ML estimates.

barium triselenide (BaSe$_{3}$) [P$\bar{4}$2$_{1}$m], F-on-Se substitution
functional: ML-r²SCAN+rVV10 with HSE06 band edges
remark: further charges may be stable
E(0/-) - E$_{VBM}$: 0.71 eV